Surrogate-model predictions for known or invented materials (not calculations):

At the ML-r²SCAN level, RhIr₂Sn₃ (P6₃/mmc) shows a shear modulus of 65 GPa.
According to ML-r2SCAN+rVV10, CsNbOF4 (C2) has an energy of formation of -3.34 eV/atom.